Properties predicted by machine learning for real and hypothetical materials (not first-principles results).

| Formula | Symmetry | Case | Theory | Result |
|---|---|---|---|---|
| MgRuGa₂ | #14 | (111) face | ML-r2SCAN | adsorption energy of F by r2SCAN -1.7 eV |
| NbFeB | #63 | (010) face | ML-r2SCAN | adsorption energy of CO by r2SCAN -2.6 eV |
| ScPt₅As | #123 | (001) face | ML-RPBE | adsorption energy of N by RPBE 0.9 eV |
| CuCrHfS4 | P21 | (101) surface | an ML model of the study of adsorption in HSE06+D4 (starting from r²SCAN+rVV10's structures) | adsorption energy of CO by HSE06+D4 -1.0 eV |
| Ta₂InC | #194 | (101̄0) face | ML-RPBE | adsorption energy of N by RPBE -1.0 eV |
| ZnNi19Ge16Ru2 | Cmme | (110) surface | an ML model of the study of adsorption in HSE06 (starting from r²SCAN's structures) | adsorption energy of N by HSE06 0.6 eV |
| InScS₃ | #160 | (112̄0) face | an ML model of the study of adsorption in HSE06+D4 (starting from r²SCAN+rVV10's structures) | adsorption energy of H by HSE06+D4 0.3 eV |
| AgMg2AlTe4 | I-42m | (100) surface | an ML model of the study of adsorption in HSE06 (starting from r²SCAN+rVV10's structures) | adsorption energy of O by HSE06 0.5 eV |